compound  space group  system  method  remark  result
Zn  Fm-3m  dilute Au solute  ML-r2SCAN meta-GGA  -  solution energy relative to the elemental solute -0.14 eV
Fm-3m Al(111)/Pnma Nd<sub>2</sub>S<sub>3</sub>(100) stack  -  -  ML-r2SCAN+rVV10 with HSE06 band edges  this method failed a lab check; 4f levels left out  n-type SBH -0.34 eV
I-42d CuInSe<sub>2</sub>(101) with a P-3m1 CaMg<sub>2</sub>Sb<sub>2</sub>(0001) overlayer  -  -  ML-r2SCAN+rVV10 with HSE06 band edges  -  valence-band edge of CaMg<sub>2</sub>Sb<sub>2</sub> above that of CuInSe<sub>2</sub> 0.68 eV
Mg<sub>2</sub>Ir<sub>2</sub>B  Immm  -  ML-r2SCAN meta-GGA  -  bulk modulus B<sub>0</sub> 146 GPa
F-43m ZnSe(110) on Fm-3m LiH(100)  -  -  ML-r2SCAN+rVV10 with HSE06 band edges  -  valence-band edge of ZnSe above that of LiH 0.46 eV
ZnSe(001) contacted by La<sub>5</sub>Si<sub>3</sub>  -  -  ML-r2SCAN meta-GGA  -  specific interface energy γ<sub>i</sub> -1.97 J m-2
MoN-terminated MoN(11−20)–Sb(0001) interface  -  -  ML-r2SCAN+rVV10  this method failed a lab check  work of separation 1.36 J m-2
Si<sub>0.75</sub>Ge<sub>0.15625</sub>Sn<sub>0.09375</sub>/Si<sub>0.1875</sub>Ge<sub>0.8125</sub> on Si<sub>0.34375</sub>Ge<sub>0.65625</sub>(001)  -  -  ML-HSE06 + spin-orbit coupling  this method failed a lab check  conduction-band edge of Si<sub>0.1875</sub>Ge<sub>0.8125</sub> above that of Si<sub>0.75</sub>Ge<sub>0.15625</sub>Sn<sub>0.09375</sub> 0.36 eV